Estimates from a network trained on simulations for possibly hypothetical materials (not first-principles results).

ML-r²SCAN+rVV10 predicts that InCs4AsBr12 (P4/mmm) has an electron density of states mass of 0.79 m_e.